Machine-learning estimates, not calculations

| formula | functional | remark | result |
|---|---|---|---|
| Mo(110)/B2O3(01-11) stack | ML-predicted r2SCAN+rVV10 | this method failed a lab check: work of separation | work of separation per unit area 0.77 J/m2 |
| NiAl(111)/cubic HfO2(110) stack | ML-predicted r2SCAN+rVV10 | this method failed a lab check: work of separation | work of separation per unit area 2.17 J/m2 |
| Im-3m W(100) on I-4 Zr3Te(100) | ML-predicted r2SCAN+rVV10 | - | work of separation per unit area 4.13 J/m2 |
| P6/mmm ZrB2(0001) on F-43m AlSb(111)A | ML-predicted r2SCAN+rVV10 | this method failed a lab check: work of separation | work of separation per unit area 2.88 J/m2 |
| MoB(001)/SrNb4O6(001) stack | ML-predicted r2SCAN+rVV10 | - | work of separation per unit area 1.45 J/m2 |
| C2/m NbTe2(10-1) on Ibam V6Si5(010) | ML-predicted r2SCAN+rVV10 | - | work of separation per unit area 1.37 J/m2 |
| CuPd(110)–AlF3(11−20) interface | ML-predicted r2SCAN+rVV10 | this method failed a lab check: a work of adhesion's change between two substrates | interface separation energy 0.33 J/m2 |
| I4/mmm Gd2BiO2(101) on P-1 CaGe2O5(010) | ML-predicted r2SCAN+rVV10 | this method failed a lab check: work of separation | work of separation per unit area 1.12 J/m2 |